Estimated by a model fitted to DFT

an I4/mmm NbPd3(001)/P4/mmm CoPt(001) stack was studied in estimated r2SCAN+rVV10, where its work per unit area to separate the interface into two free surfaces equals 6.06 J/m².

Within estimated r2SCAN+rVV10, Pm-3m TbZn(100) on Cmcm ScGe(010) is found to have a work per unit area to separate the interface into two free surfaces of 2.2 J/m².